Neural-network predictions for real and hypothetical materials (not calculations)

Within ML-r²SCAN, MoCu₇Ga₆ [P4/nmm] is found to have a plasma frequency of 5.21 eV.
GaZr₂Ag [Amm2] was studied in ML-r²SCAN, where its plasma frequency equals 3.70 eV.
Ir₃MgLa₂ [Pmm2] was studied in ML-r²SCAN, where its plasma frequency equals 3.28 eV.
Au₆Sn₄Ga₁₈Mn [P3̄m1] was studied in ML-r²SCAN, where its plasma frequency equals 4.55 eV.
Within ML-r2SCAN+rVV10, Pt₄AgSr₂As₃ [P4̄m2] is found to have a plasma frequency of 4.07 eV.
Within ML-r²SCAN, CaInGa2Nb4 [P4/mmm] is found to have an unscreened plasma frequency ω_p from the r²SCAN functional of 3.78 eV.
Within ML-r²SCAN, Be₂OsNb [Fm3̄m] is found to have an unscreened plasma frequency ω_p from the r²SCAN functional of 6.32 eV.
Within ML-r²SCAN, W₂Zn [Cmce] is found to have a plasma frequency of 4.19 eV.